Learned estimates of DFT results for materials that may not exist (not first-principles results).

When SrPd2Ag3 (P6/mmm) is calculated with ML-r2SCAN, the bare plasma frequency ω_pl is 5.36 eV.
We ran ML-r2SCAN+rVV10 on the (112̄0) surface plane of Cd₅Te₄O (R3m, no. 160) and found that its surface energy per unit area is 0.33 J m-2.
We ran ML-r2SCAN on C22H16N2O14 (P-1) and found that its effective mass (holes) is 11.5 m_0.
We ran ML-r2SCAN with HSE06 band edges on the Sn_{In} defect in InGa₇As₈ (F4̄3m, no. 216) (remark: further charges may be stable) and found that its trap level E_t − E_v (0/+1) is 1.07 eV.
We ran ML-r2SCAN on melt-quenched amorphous Te₅₄Si₂₄Ge₂₂ (remark: a learned potential made the glass) and found that its static relative permittivity is 16.5.
We ran ML-r2SCAN on La₃Ni₃Sn (Cmcm, no. 63) and found that its predicted band gap is 0.00 eV.
We ran ML-r2SCAN on Ti with Br in solid solution (400 K) and found that its free energy change per solute atom on segregation from the bulk to grain boundaries is -0.58 eV.
When the AlₓGa₁₋ₓN (x = 0.1875)/Mg₀.₂₅Cd₀.₂₅Zn₀.₅O interface on GaN(0001) is calculated with ML-HSE06 + SOC (remark: this method failed a lab check), the conduction-band offset (second layer minus the first layer) is -0.85 eV.
We ran ML-r2SCAN on the (110) surface plane of MgSi₂O₅ (P1̄, no. 2) (from the bulk band edges) and found that its VBM depth below vacuum is 7.71 eV.
When MgZnSe₂ (Pmc2₁, no. 26) (at 300 K) is calculated with ML-r2SCAN+rVV10, the phonon thermal conductivity of the isotopically pure crystal is 12.2 W m⁻¹ K⁻¹.
We ran ML-r2SCAN on Ca4PbZn3 (R-3m) and found that its bare plasma frequency ω_pl is 4.71 eV.
When the (111) surface plane of HfNi (Cmcm, no. 63) is calculated with ML-r2SCAN, the work function is 4.08 eV.
We ran ML-HSE06 + SOC on the In₀.₀₆₂₅Al₀.₈₁₂₅Ga₀.₁₂₅P/InₓAl₁₋ₓP (x = 0.0625) interface on Al₀.₅Ga₀.₅P(001) (remark: this method failed a lab check) and found that its conduction-band offset (second layer minus the first layer) is -0.07 eV.
We ran ML-r2SCAN+rVV10 on melt-quenched amorphous P₅₁Hf₄₉ (3.434 g/cc) (remark: a learned potential made the glass) and found that its formation energy relative to the pure elements is -0.56 eV per atom.
When the (101) surface of Sc5Pd2 (Cccm) is calculated with ML-r2SCAN, the surface energy per unit area is 1.33 J m-2.
When Sc₄N₂Te₃ (Pnma, no. 62) is calculated with ML-r2SCAN and r2SCAN+rVV10, the ion-clamped dielectric constant is 9.7.
When Os(0001) bonded to zircon-type YPO₄(100) is calculated with ML-r2SCAN+rVV10 with HSE06 band edges, the n-SBH is 3.90 eV.
When the Fᵢ defect in SrF₂ (Fm3̄m, no. 225) is calculated with ML-HSE06 (remark: further charges may be stable), the trap level E_t − E_v (-1/0) is 1.82 eV.
When Pt₂Cu₄Zn (C2/m, no. 12) is calculated with ML-r2SCAN, the bare plasma frequency ω_pl is 5.91 eV.
When amorphous Si74Zn13In13 oxide is calculated with ML-r2SCAN (remark: a learned potential made the glass), the static relative permittivity is 5.67.
When Ni₂PtF₆ (P4₂/mnm, no. 136) is calculated with ML-r2SCAN+U, the shear modulus G is 29.2 GPa.
We ran ML-HSE06 + SOC on In0.4375Ga0.5625As/In0.875Al0.125As0.5625P0.4375 on GaSb(001) (remark: this method failed a lab check) and found that its valence-band offset (first layer minus the second layer) is 0.30 eV.
When Rb₃NaLi₂Te₂S (Pnma, no. 62) (at 300 K) is calculated with ML-r2SCAN+rVV10, the phonon thermal conductivity of the isotopically pure crystal is 0.85 W m⁻¹ K⁻¹.
When the C_{As} defect in Ba₃Al₃As₅ (R3̄c, no. 167) is calculated with ML-r2SCAN+rVV10 with HSE06 band edges (remark: further charges may be stable), the trap level E_t − E_v (-1/0) is 0.30 eV.